Rough figures, taken from calculations and perturbed at random

| Crystal | System | Method | Fermi-level-dependent binding energy at the conduction band's bottom [eV] |
|---|---|---|---|
| wurtzite GaN | substitutional indium on the gallium sublattice next to interstitial beryllium | approximate HSE06 | 0.21 |